Approximate values from a learned model for known or invented materials

AgTe$_{2}$Tm [P$\bar{3}$m1] / ML-r²SCAN+rVV10 / shear modulus 21.6 GPa